Surrogate-model predictions

alpha-Al$_{2}$O$_{3}$ (#167), phosphorus atom occupying an oxygen lattice site neighboring hydrogen in an interstitial position / estimated HSE06 / pair binding energy ($\mathrm{P_{O}}^{3+}$ + $\mathrm{H_{i}}^{+}$ → ($\mathrm{P_{O}}$–$\mathrm{H_{i}}$)$^{4+}$, energy released on pairing): -0.42 eV
β-SiC, germanium atom occupying a silicon lattice site neighboring a tin atom occupying a carbon lattice site / ML-predicted HSE06 / pair binding energy ($\mathrm{Ge_{Si}}^{0}$ + $\mathrm{Sn_{C}}^{+}$ → ($\mathrm{Ge_{Si}}$–$\mathrm{Sn_{C}}$)$^{+}$, energy released on pairing): -0.07 eV
HfO$_{2}$ (#29), lutetium atom occupying a hafnium lattice site neighboring a phosphorus atom occupying a hafnium lattice site / surrogate HSE06 / pair binding energy ($\mathrm{Lu_{Hf}}^{0}$ + $\mathrm{P_{Hf}}^{+}$ → ($\mathrm{Lu_{Hf}}$–$\mathrm{P_{Hf}}$)$^{+}$, energy released on pairing): 0.49 eV
2H-AlN, carbon atom occupying an aluminum lattice site neighboring a sodium atom occupying an aluminum lattice site / estimated HSE06 / pair binding energy ($\mathrm{C_{Al}}^{+}$ + $\mathrm{Na_{Al}}^{+}$ → ($\mathrm{C_{Al}}$–$\mathrm{Na_{Al}}$)$^{2+}$, energy released on pairing): 1.21 eV
c-In$_{2}$O$_{3}$, calcium atom occupying an indium lattice site neighboring an indium vacancy / ML-estimated HSE06 / pair binding energy (neutral defects, energy released on pairing): 1.42 eV
monoclinic ZrO2 (P21/c), As on Zr's site next to Ba on Zr's site / ML-predicted HSE06 / pair binding energy ($\mathrm{As_{Zr}}^{3-}$ + $\mathrm{Ba_{Zr}}^{2-}$ → ($\mathrm{As_{Zr}}$–$\mathrm{Ba_{Zr}}$)$^{5-}$, energy released on pairing): -0.58 eV
wurtzite GaN (#186), selenium atom occupying a nitrogen lattice site neighboring a zinc atom occupying a gallium lattice site / ML-predicted HSE06 / pair binding energy (Fermi level at the valence band maximum, energy released on pairing): 0.5 eV
low quartz (SiO$_{2}$), aluminum atom occupying a silicon lattice site neighboring an iodine atom occupying an oxygen lattice site / estimated HSE06 / pair binding energy ($\mathrm{Al_{Si}}^{+}$ + $\mathrm{I_{O}}^{2+}$ → ($\mathrm{Al_{Si}}$–$\mathrm{I_{O}}$)$^{3+}$, energy released on pairing): 3.23 eV